Estimates, from a fitted model

ML-estimated elastic constant C12 [GPa]:
Pb3CoNb2O9: 84
aluminum monoselenide (AlSe): 28.4
AlSeCl: 10.8
KBaF3: 22.8
Au4I: 72
Fe2.925Pb0.081Mg0.069Al1.3In0.6Si3Se12: 29.3
Co21W2C6: 174
Fe5Co: 140
Tb0.6Dy0.4: 26.1
Sc0.995Y0.005PS4: 12.9
Ho3Al: 34.2
ZnBa: 13.9